Surrogate-model predictions

R-3m NaN3(11-20) on I4/mmm Ca2ZnN2(110) by estimated r²SCAN+rVV10 -> work of separation 0.36 J/m²
Pm-3m Cu3Au(100) on P-3m1 MgCl2(0001) by estimated r²SCAN+rVV10 (remark: this method failed a lab check: work of separation) -> work of separation 0.28 J/m²
Pm-3m Po(100) on Pm-3m HfIr3(100) by estimated r²SCAN+rVV10 -> work of separation 2.57 J/m²
I4/mmm Hf3Te2(001) on F-43m BN(110) by estimated r²SCAN+rVV10 (remark: this method failed a lab check: work of separation) -> work of separation 0.39 J/m²
Imm2 Cu2SnTe3(121) on P-6m2 LiPd(10-11) by estimated r²SCAN+rVV10 -> work of separation 1.83 J/m²
P63/mmc Ti(0001) on I41/amd GdVO4(110) by estimated r²SCAN+rVV10 (remark: this method failed a lab check: work of separation) -> work of separation 2.89 J/m²
P6/mmm YGa2(10-11) on I-42d CdGeAs2(100) by estimated r²SCAN+rVV10 (remark: this method failed a lab check: work of separation) -> work of separation 1.42 J/m²
Fm-3m ZrO2(110) on P-4m2 CdZnTe2(112) [zincblende (110)] by estimated r²SCAN+rVV10 -> work of separation 0.74 J/m²
P6/mmm LaCu2(0001) on Imm2 Cu2SnTe3(101) by estimated r²SCAN+rVV10 -> work of separation 1.69 J/m²
P63/mcm Sc5Si3(0001) on C2/m Gd3BiO3(001) by estimated r²SCAN+rVV10 (remark: this method failed a lab check: work of separation) -> work of separation 2.24 J/m²
Fm-3m InTe(111) on Fd-3m ZnAl2O4(111) by estimated r²SCAN+rVV10 (remark: this method failed a lab check: work of separation) -> work of separation 1.7 J/m²
P213 PdGa(110) on P-3m1 Ti2O(0001) by estimated r²SCAN+rVV10 -> work of separation 3.92 J/m²
P-31m Ta2N(10-10) on P63/mmc Zr(10-10) by estimated r²SCAN+rVV10 -> work of separation 4.67 J/m²
Fm-3m Fe3Al(110) on Fm-3m Au(100) by estimated r²SCAN+rVV10 -> work of separation 3.57 J/m²
R3c Ag3AsSe3(11-20) on Cmcm BaZnOS(110) by estimated r²SCAN+rVV10 -> work of separation 0.87 J/m²
I41/a CaZnF4(001) on Fd-3m Si(110) by estimated r²SCAN+rVV10 -> work of separation 1.18 J/m²
P-3m1 CaI2(0001) on P63/mmc MoTe2(0001) by estimated r²SCAN+rVV10 -> work of separation 0.17 J/m²
Pm-3n V3Si(100) on I41/amd Mo2N(001) by estimated r²SCAN+rVV10 -> work of separation 3.92 J/m²
Fd-3m YNi2(100) on Fm-3m NaF(100) by estimated r²SCAN+rVV10 (remark: this method failed a lab check: work of separation) -> work of separation 0.63 J/m²
Pnma SrHfO3(001) on P-4m2 Ga2AsP(100) [zincblende (110)] by estimated r²SCAN+rVV10 -> work of separation 1.27 J/m²
R-3m Bi3Se4(0001) on P63/mmc Ti3Al(10-10) by estimated r²SCAN+rVV10 -> work of separation 2.92 J/m²
I41/amd YSi2(001) on P63/mmc Zr(0001) by estimated r²SCAN+rVV10 -> work of separation 3.71 J/m²
P21/c MoO2(10-1) on P63/mmc Cr2AlC(0001) by estimated r²SCAN+rVV10 -> work of separation 3.58 J/m²
Pm-3m VTc(100) on F-43m GaSb(110) by estimated r²SCAN+rVV10 (remark: this method failed a lab check: work of separation) -> work of separation 3.01 J/m²